Neural-network predictions for possibly hypothetical materials (not first-principles results):

Crystal  Symmetry  Functional  Result
CaSi6GeIrPt  Pmn2_1, orthorhombic  ML-r²SCAN  interband part of Im ε(ω) at a photon energy of 1 eV 19.8
Sc8CoZn2  C2/m  ML-r²SCAN  D(E_F) 0.600 per eV per atom
SnCo2W2  P4/nmm, tetragonal  ML-r²SCAN  FM stabilisation energy against the most favourable competing order -8 meV per magnetic atom
RaGe4O6  Pmm2  ML-r2SCAN+U  dE_g/dP -44 meV/GPa